compound; symmetry; theory; maximum integrated spin magnetization within an atomic sphere [μ_B]
tetragonal CoCuIr₂Sn₂Ta₂; No. 115; ML-r²SCAN; 1.8
Y3CrPd12; P4/mmm; ML-r²SCAN; 3.5